ML-DFT (r2SCAN) predicts that RhMgSr (space group No. 62) has a shear modulus μ of 24 GPa. ML-DFT (r2SCAN) gives Ru3As2 (2 1 2) (space group No. 11) a specific surface energy of 1.4 J/m^2. ML-r²SCAN+rVV10 with HSE06 band edges predicts that P6/mmm YSi2(10-10) on Cmcm Ca3VN3(010) (remark: this method failed a lab check) has an n-type Schottky barrier of 0.8 eV. ML-DFT (r2SCAN) predicts that Sr3Ir in contact with amorphous Al2O3 (remark: a learned potential made the glass; this method failed a lab check) has an eWF of 3.3 eV.